| Crystal | Symmetry | Theory | Remark | Minimum lattice thermal conductivity [W/(m K)] |
|---|---|---|---|---|
| ordered Ba0.8Sr0.2S | R-3m | ML-r2SCAN+rVV10 | - | 0.537 |
| PbLa3Fe4 | P4/mmm | ML-r2SCAN | probably metallic, and in good metals electrons carry most of the heat | 0.477 |
| LaTeCl | Pnma | ML-r2SCAN+rVV10 | - | 0.528 |
| K4Mn4Bi3Se | P4/nmm | ML-r2SCAN+rVV10 | - | 0.376 |
| La6As3Ge2Te | C2/m | ML-r2SCAN+rVV10 | probably metallic, and in good metals electrons carry most of the heat | 0.497 |
| Th2GaGe2 | P4/mbm | ML-r2SCAN | probably metallic, and in good metals electrons carry most of the heat | 0.541 |
| CaVAsPtN | C2/m | ML-r2SCAN | probably metallic, and in good metals electrons carry most of the heat | 0.87 |
| NpWB4 | Pbam | ML-r2SCAN | probably metallic, and in good metals electrons carry most of the heat | 1.71 |
| AlCr8Cu3Bi2S14 | R3m | ML-r2SCAN | - | 0.88 |
| Cu2BiAlSe4 | I-42m | ML-r2SCAN | - | 0.376 |
| CeSc3AlOs4 | P42/n | ML-r2SCAN | probably metallic, and in good metals electrons carry most of the heat | 0.781 |
| NaAlSe2 | I-42d | ML-r2SCAN+rVV10 | - | 0.486 |
| Ga4In3 | I4/mmm | ML-r2SCAN | probably metallic, and in good metals electrons carry most of the heat | 0.347 |
| La4S2AsN2 | C2/c | ML-r2SCAN+rVV10 | probably metallic, and in good metals electrons carry most of the heat | 0.599 |
| DyAl2Zn5Sn3Ir | C222 | ML-r2SCAN | probably metallic, and in good metals electrons carry most of the heat | 0.711 |
| AlRh3O6 | Cm | ML-r2SCAN | - | 1.59 |